Learned estimates of DFT results for possibly hypothetical materials (not first-principles results)

ML-DFT (r2SCAN) predicts that Nd2Ga4C [Immm] has a reflectance (633 nm) of 50.1 %.
ML-r2SCAN+rVV10 predicts that monoclinic YLa2SrS4 [C2/m] has a reflectance (633 nm) of 42.6 %.
ML-DFT (r2SCAN) predicts that Sc8GeMoRu8 [P4/mmm] has a reflectance (633 nm) of 49.7 %.
ML-DFT (r2SCAN) gives LaTh2In2 [Cmcm] a reflectance (633 nm) of 65.6 %.
ML-r2SCAN+rVV10 gives monoclinic Ir3La6Se [P2_1/m] a reflectance (633 nm) of 39.7 %.
ML-DFT (r2SCAN) predicts that hexagonal Cu3Sc2Si [P6_3/mmc] has a reflectance (633 nm) of 55.0 %.
ML-r2SCAN+rVV10 gives tetragonal Y8La4Ba6Sb9N6 [I-4m2] a reflectance (633 nm) of 32.6 %.
ML-DFT (r2SCAN) gives trigonal MgV2Si3Ni28W [P-31m] a reflectance (633 nm) of 67.8 %.
ML-DFT (r2SCAN) predicts that cubic Ni6Ga2AlCa4Ba2 [Pm-3m] has a reflectance (633 nm) of 54.2 %.
ML-DFT (r2SCAN) gives tetragonal Pd4NbTi5 [P4/mmm] a reflectance (633 nm) of 58.0 %.
ML-DFT (r2SCAN) gives RaCu2In2 [P-3m1] a reflectance (633 nm) of 57.5 %.
ML-DFT (r2SCAN) predicts that SrZrAl2 [Pmmm] has a reflectance (633 nm) of 52.7 %.
ML-DFT (r2SCAN) gives rhombohedral GaRh4Y3 [R-3m] a reflectance (633 nm) of 50.5 %.
ML-r2SCAN+rVV10 predicts that rhombohedral MgY3La4Te8 [R-3m] has a reflectance (633 nm) of 23.7 %.
ML-DFT (r2SCAN) predicts that monoclinic In3Ir2Ba2 [C2/m] has a reflectance (633 nm) of 48.4 %.
ML-DFT (r2SCAN) predicts that tetragonal Y4Pt5Zr [P4/mmm] has a reflectance (633 nm) of 59.6 %.